Machine-learning estimates, not calculations

crystal & theory & remark & interfacial work of separation [J m⁻²] \\
\hline
PrCd(100) with a terbium monotelluride (100) overlayer & ML-r2SCAN+rVV10 & - & 1.43 \\
tin telluride (100) with a Nb$_5$Se$_4$(100) overlayer & ML-r2SCAN+rVV10 & this method failed a lab check: work of separation & 0.28 \\